Machine-learning estimates, not calculations

| compound | symmetry | case | theory | remark | result |
|---|---|---|---|---|---|
| wurtzite GaN | P63mc | indium on the gallium site paired with silicon substituting for nitrogen | ML-predicted HSE06 | - | equilibrium binding energy at the conduction band's bottom -0.04 eV |
| 3C-SiC | - | complex of Au at a site normally held by C and Lu occupying one C site at nearest-neighbour separation | ML-estimated HSE06 | shallow levels aren't counted | +2/+1 level, VBM-referenced 0.64 eV |
| monoclinic ZrO2 | P21/c | Al on Zr's site next to interstitial vanadium (V, which isn't a vacancy) | ML-estimated HSE06 | - | binding energy E_b (> 0 is attractive) for Fermi level at the host's own trapped hole's level 0.72 eV |
| monoclinic HfO2 | P21/c | B occupying one Hf site adjacent to interstitial O | ML-predicted HSE06 | - | association energy for B_Hf(0) + O_i(0) → B_Hf–O_i(0) 1.45 eV |
| silicon | - | C_i-Ni_i pair | surrogate HSE06 | - | pair binding energy at total charge -1 0.92 eV |
| Hf0.5Zr0.5O2 in hafnia's polar orthorhombic form, with Hf and Zr in alternate (001) planes | - | Y on the Zr sublattice and one Re atom in place of a host Hf atom on neighbouring sites | ML-predicted HSE06 | - | fixed-charge binding energy for Re_Hf(-4) + Y_Zr(-1) → Re_Hf–Y_Zr(-5) -0.38 eV |
| crystalline InGaZnO4, with Ga and Zn ordered in rows | - | silicon on the gallium site beside boron at a zinc site | ML-predicted HSE06 | - | binding energy of the neutral pair -0.1 eV |
| fluorite CeO2 | - | Fe_Ce-V_O complex | estimated HSE06 | - | fixed-charge binding energy (q = -2) 0.79 eV |
| beta-Si3N4 | - | La on Si's site next to a vacancy of N | ML-predicted HSE06 | - | binding energy (attraction positive) for La_Si(-1) + v_N(-1) → La_Si–v_N(-2) 1.78 eV |
| β-Ga2O3 | C2/m | interstitial N beside a Mg_Ga substitution | ML-predicted HSE06 | shallow levels aren't counted | energy of the +1/0 transition above the valence band top 1.88 eV |
| germanium | - | substitutional Hf on the Ge site and the N_Ge substitutional defect on neighbouring sites | surrogate HSE06 | - | binding energy at E_F = the valence band's top 1.06 eV |
| quartz-type GeO2 | - | Cd on the Ge sublattice next to the Ba-on-Ge substitution | ML-predicted HSE06 | - | Fermi-level-dependent binding energy at the host's own trapped hole's level -0.35 eV |
| bixbyite In2O3 | - | K_i defect and a single Ni interstitial side by side | estimated HSE06 | - | binding energy (positive if they attract) (Fermi level at mid-gap) -0.61 eV |
| fluorite CaF2 | - | vacancy-mediated Te_F (V_F partner) in charge state +2 | ML-estimated r2SCAN | - | migration barrier 2.21 eV |
| BN | F-43m | La in interstitial configuration, q = +3, zinc-blende | ML-HSE06 | - | migration barrier 3.09 eV |
| diamond | - | Sc_C-Be_i pair | estimated HSE06 | shallow levels aren't counted | transition level above valence band (+2/+1) 0.04 eV |